Estimated by a model fitted to DFT

estimated r2SCAN+rVV10 run on monoclinic HgCdO2(100) with a rhombohedral Bi2Se3(0001) overlayer finished: work of separation = 0.41 J/m²
estimated r2SCAN+rVV10 run on hexagonal InN(10-10) with a wurtz-stannite AgCd2GaS4(110) overlayer finished: work of separation = 1.18 J/m²
estimated r2SCAN+rVV10 run on Fm-3m CaO(100) on Pm-3m K3OI(100) finished: work of separation = 0.52 J/m²
estimated r2SCAN+rVV10 run on cubic ZrN(100) with a β-DyH2(110) overlayer finished: work of separation = 1.55 J/m²
estimated r2SCAN+rVV10 run on Pnma TcP3(100) on C2/c BiVO4(11-1) finished: work of separation = 0.64 J/m²
estimated r2SCAN+rVV10 run on Ca(111)/YAlO3(010) interface (remark: this method failed a lab check: a work of adhesion's change between two substrates) finished: work of separation = 2.72 J/m²
estimated r2SCAN+rVV10 run on NiAl(110)/β-gallia-type Ga2O3(010) interface (remark: this method failed a lab check: a work of adhesion's change between two substrates) finished: work of separation = 2.78 J/m²
estimated r2SCAN+rVV10 run on cubic AlAs(110) with a rhombohedral RbHoO2(10-11) overlayer finished: work of separation = 0.95 J/m²
estimated r2SCAN+rVV10 run on tetragonal LaOF(101) with a trigonal La2O3(0001) overlayer finished: work of separation = 1.78 J/m²
estimated r2SCAN+rVV10 run on oP10-CrB4(100) with a monoclinic Sr2Ru3O10(10-1) overlayer finished: work of separation = 4.42 J/m²
estimated r2SCAN+rVV10 run on hexagonal NbAu2(10-11) with a hexagonal NdGa2(0001) overlayer finished: work of separation = 3.06 J/m²
estimated r2SCAN+rVV10 run on TiO2(110) [P4_2/mnm] with an orthorhombic CuSe2(101) overlayer (remark: this method failed a lab check: work of separation) finished: work of separation = 0.25 J/m²